Machine-learning estimates, not calculations

Y2C(0001) (R-3m) on a CdGeAs2(100) (I-42d) substrate
functional: ML-estimated r2SCAN+rVV10
remark: this method failed a lab check: work of separation
work of separation: 2.4 J/m²